orthorhombic MoNiMnOF<sub>9</sub> (P2<sub>1</sub>2<sub>1</sub>2<sub>1</sub>), at a temperature of 300 K; ML-r2SCAN+U; lattice thermal conductivity κ<sub>pure</sub> of isotopically pure material: 1.63 W m-1 K-1
triclinic C<sub>12</sub>H<sub>12</sub>ClN<sub>3</sub>O<sub>5</sub> (P-1); ML-r2SCAN+rVV10; bulk modulus: 15.2 GPa
tetragonal AlNi<sub>4</sub>La<sub>2</sub>Si<sub>3</sub> (P-4m2); ML-r2SCAN; modulus of rigidity: 56 GPa
MoMnRuO6 (P-31c), at 300 K; ML-r2SCAN+U; lattice thermal conductivity κ<sub>pure</sub> of isotopically pure material: 4.4 W m-1 K-1
monoclinic NbTi<sub>5</sub>C<sub>5</sub> (Cm), (100) surface plane; ML-r2SCAN; vacuum work function: 3.97 eV
CuSO4 (P2/c); ML-r2SCAN; average electron effective mass: 15.0 m₀
C10H14CuBrS2 (C2/m); ML-r2SCAN+rVV10; effective hole mass: 10.2 m₀
Ta(110) on Nb2C(0001) (anti-CdI2 structure); ML-r2SCAN+rVV10 (remark: this method failed a lab check); ideal work of separation (W<sub>sep</sub>): 5.30 J/m²
cubic HgMgCs<sub>2</sub>Br<sub>6</sub> (Fm-3m); ML-HSE06; estimated band gap: 1.58 eV
monoclinic ZrKS<sub>2</sub>F (P2<sub>1</sub>/m); ML-r2SCAN+rVV10; average electron effective mass: 0.90 m₀
Nd3TiAs5 (I41/acd); ML-r2SCAN; ΔH<sub>f</sub>: -1.34 eV atom⁻¹
Zn2AlO2N (Cmc21), Mg on Al's site; ML-HSE06 (remark: further charges may be stable); transition level ε(+/0) measured from the VBM: 0.28 eV
Co<sub>0.36</sub>B<sub>0.35</sub>Fe<sub>0.29</sub> glass; ML-r2SCAN (remark: a learned potential made the glass); mass density: 7.50 g/cm3
triclinic V<sub>2</sub>NaRb<sub>3</sub>O<sub>7</sub> (P-1); ML-r2SCAN; static dielectric constant: 7.4
KZnBe2(BO3)2F (P-31c), (11-20) surface; ML-r2SCAN; specific surface energy: 0.98 J/m²
LaCu2Ge2 (I4/mmm); ML-r2SCAN; ω<sub>p</sub>: 4.87 eV
Pt<sub>2</sub>Sn<sub>3</sub>/4H-SiC(000-1) interface; ML-r2SCAN; interfacial energy per unit area (γ<sub>int</sub>): 1.31 J/m²
PbO2 (C2/c), (100) surface; ML-r2SCAN; specific surface energy: 0.59 J/m²
Sn2SmSbO6 (P21/c); ML-r2SCAN; effective hole mass: 1.53 m₀
Fm-3m Cu(110) on Fd-3m Yb2Ti2O7(110), fit 2; ML-r2SCAN+rVV10 (remark: this method failed a lab check); separation work: 1.27 J/m²
orthorhombic Sn<sub>2</sub>Zn<sub>2</sub>Y (Cmcm); ML-r2SCAN; ω<sub>p</sub>: 4.94 eV
monoclinic Au<sub>4</sub>CuBa<sub>7</sub> (Cm); ML-r2SCAN; modulus of rigidity: 8.3 GPa
C13H13ClAuN2O2 (P1); ML-r2SCAN+rVV10; effective hole mass: 8.4 m₀
monoclinic Sn<sub>2</sub>Sr (C2/c), (110) surface plane; ML-r2SCAN; specific surface energy: 0.52 J/m²